Learned estimates of DFT results for real and hypothetical materials:

Within ML-G0W0 with spin-orbit coupling, Zn₂Ge₃O₈ (Pnnm) is found to have an estimated VBM–CBM gap of 4.69 eV.
Within ML-HSE06, C₂H₆NiO₆ (P4₂/m) is found to have an estimated VBM–CBM gap of 5.84 eV.